Estimates from a network trained on simulations for materials that may not exist (not calculations).

ML-r²SCAN+rVV10 gives monolayer phosphorene on As(01-12) a work of adhesion W_adh for rigid separation of 0.39 J m⁻².